formula & space group & functional & electron effective mass [mₑ] \\
\hline
Zn$_{2}$Cu$_{6}$As$_{3}$PF$_{24}$ & P222$_{1}$ & ML-r²SCAN+U & 6 \\
Na$_{3}$Ca$_{2}$SbO$_{6}$ & Fddd & ML-r2SCAN & 0.4 \\
AgCaH$_{3}$ & R$\bar{3}$c & ML-r2SCAN & 0.5 \\
(N$_{2}$H$_{5}$)(H$_{2}$GeO$_{4}$) & P2$_{1}$2$_{1}$2$_{1}$ & ML-r²SCAN+rVV10 & 0.5 \\